# Predictions of a model fitted to DFT for known or invented materials (not simulated directly)

With ML-r²SCAN+U, we obtain for the (110) surface of Sr2MnGe2O7 (P-421m) a height of occupied surface states above the valence-band maximum (VBM) of 0.363 eV.
With ML-r²SCAN+U, we obtain for SrMnF4(011) (Cmcm, no. 63) a height of occupied surface states above the valence-band maximum (VBM) of 0.208 eV.
With ML-DFT (r2SCAN), we obtain for the (110) surface of Np(IO3)4 (P42/n) a height of occupied surface states above the valence-band maximum (VBM) of 0.259 eV.
Calculations on Ba2YBi3Sb4O18(120) (P42/n, no. 86) with ML-DFT (r2SCAN) yield a height of occupied surface states above the valence-band maximum (VBM) of 0.436 eV.
Calculations on Ba(As3)2(011) (Fddd, no. 70) with ML-DFT (r2SCAN) yield a height of occupied surface states above the valence-band maximum (VBM) of 0.144 eV.
With ML-r²SCAN+rVV10, we obtain for titanium dioxide(100) (Pbca, no. 61) a height of occupied surface states above the valence-band maximum (VBM) of 0.151 eV.
With ML-r²SCAN+rVV10, we obtain for ZnBe2Te3(130) (Cc, no. 9) a height of occupied surface states above the valence-band maximum (VBM) of 0.208 eV.
Calculations on Sr3Hf2O7(110) (I4/mmm, no. 139) with ML-DFT (r2SCAN) yield a height of occupied surface states above the valence-band maximum (VBM) of 0.249 eV.
Calculations on PbInVO6(12-30) (P3, no. 143) with ML-DFT (r2SCAN) yield a height of occupied surface states above the valence-band maximum (VBM) of 0.344 eV.
With ML-r²SCAN+U, we obtain for the (01-12) surface of GaF3 (R-3c) a height of occupied surface states above the valence-band maximum (VBM) of 1.86 eV.
With ML-r²SCAN+U, we obtain for strontium manganese pyrophosphate(010) (P-1, no. 2) a height of occupied surface states above the valence-band maximum (VBM) of 0.427 eV.
Calculations on Ba2CoTaO6(100) (C2/m, no. 12) with ML-r²SCAN+U yield a height of occupied surface states above the valence-band maximum (VBM) of 0.323 eV.
Calculations on SrFeAs2O7(2-10) (P-1, no. 2) with ML-r²SCAN+U yield a height of occupied surface states above the valence-band maximum (VBM) of 0.258 eV.
Calculations on the (30-1) surface of RaTi(PO4)2 (C2/c) with ML-DFT (r2SCAN) yield a height of occupied surface states above the valence-band maximum (VBM) of 0.88 eV.
Calculations on the (010) surface of InWO4 (Cmmm) with ML-r²SCAN+U yield a height of occupied surface states above the valence-band maximum (VBM) of 0.82 eV.
With ML-r²SCAN+rVV10, we obtain for BaPm2Te3S4(100) (P-421m, no. 113) a height of occupied surface states above the valence-band maximum (VBM) of 0.153 eV.
With ML-DFT (r2SCAN), we obtain for the (001) surface of InTa3O9 (P21) a height of occupied surface states above the valence-band maximum (VBM) of 0.437 eV.
With ML-DFT (r2SCAN), we obtain for GdYO3(11-20) (P63/mmc, no. 194) a height of occupied surface states above the valence-band maximum (VBM) of 0.205 eV.
With ML-DFT (r2SCAN), we obtain for Mg4CdCoSnGeS8(10-1) (P-1, no. 2) a height of occupied surface states above the valence-band maximum (VBM) of 0.126 eV.
Calculations on Ca3InP3(101) (Pnma, no. 62) with ML-DFT (r2SCAN) yield a height of occupied surface states above the valence-band maximum (VBM) of 0.290 eV.
Calculations on strontium pyrotantalate(110) (Imma, no. 74) with ML-DFT (r2SCAN) yield a height of occupied surface states above the valence-band maximum (VBM) of 0.419 eV.
Calculations on NaFe2Mo2O10H3(001) (C2/m, no. 12) with ML-r²SCAN+U yield a height of occupied surface states above the valence-band maximum (VBM) of 0.173 eV.
With ML-r²SCAN+U, we obtain for HfTaMoO6(10-12) (P-31c, no. 163) a height of occupied surface states above the valence-band maximum (VBM) of 0.71 eV.
With ML-DFT (r2SCAN), we obtain for Ac2Ti2O7(110) (C2/m, no. 12) a height of occupied surface states above the valence-band maximum (VBM) of 0.371 eV.
With ML-r²SCAN+rVV10, we obtain for copper(II) fluoride(120) (Pnma, no. 62) a height of occupied surface states above the valence-band maximum (VBM) of 0.215 eV.
Calculations on NaInSi2O6 clinopyroxene(100) with ML-DFT (r2SCAN) yield a height of occupied surface states above the valence-band maximum (VBM) of 0.71 eV.
Calculations on the (10-14) surface of Ac3Sc3V6O17 (R-3c) with ML-DFT (r2SCAN) yield a height of occupied surface states above the valence-band maximum (VBM) of 0.209 eV.
Calculations on AgScO2(10-11) (R-3m, no. 166) with ML-DFT (r2SCAN) yield a height of occupied surface states above the valence-band maximum (VBM) of 0.202 eV.
Calculations on the (001) surface of Sr2Ge3O8 (C2/m) with ML-DFT (r2SCAN) yield a height of occupied surface states above the valence-band maximum (VBM) of 0.227 eV.
Calculations on the (010) surface of Y8Si3GeO20 (Cm) with ML-DFT (r2SCAN) yield a height of occupied surface states above the valence-band maximum (VBM) of 0.511 eV.
With ML-DFT (r2SCAN), we obtain for zinc hexafluorostannate(01-12) (R-3, no. 148) a height of occupied surface states above the valence-band maximum (VBM) of 0.336 eV.